Estimates for ideal, clean interfaces

With ML-r²SCAN+rVV10, we obtain for a film of rhombohedral Ga$_2$O$_3$(10$\bar{1}$1) on rhombohedral TeO$_3$(10$\bar{1}$1) a work of separation W$_{sep}$ of 2.76 J/m².
Calculations on Ir(111)/Ta$_2$B(101) with ML-r²SCAN+rVV10 (remark: this method has passed no lab check, and failed one on pairs that react) yield a work of separation W$_{sep}$ of 5.41 J/m².
Calculations on a film of cubic Cu$_3$VSe$_4$(100) on cubic ZnS(110) with ML-r²SCAN+rVV10 yield a work of separation W$_{sep}$ of 0.57 J/m².
Calculations on Pbca PdSe2(001) on F-43m ZnSe(110) with ML-r²SCAN+rVV10 yield a work of separation W$_{sep}$ of 0.3 J/m².